Estimates for ideal, clean interfaces

| Compound | Theory | Remark | Work of separation [J/m²] |
|---|---|---|---|
| LaRh2(110) (Fd-3m) on a CdSe(110) (F-43m) substrate | ML-r2SCAN+rVV10 | this method failed a lab check: work of separation | 1.81 |
| YF3(101) (Pnma) on a Zn3Mo2O9(001) (P21/m) substrate | ML-r2SCAN+rVV10 | - | 0.85 |